Output of a DFT surrogate for materials that may not exist (not calculations)

ML-r2SCAN, quasi-harmonic to first order run on TaFe2 in Immm finished: r²SCAN orientation-averaged coefficient of linear thermal expansion at 300 K = 7.3 ppm/K
an ML model of a learned potential run on amorphous Mg54Y26Si20 oxide finished: dens. = 3.64 g cm⁻³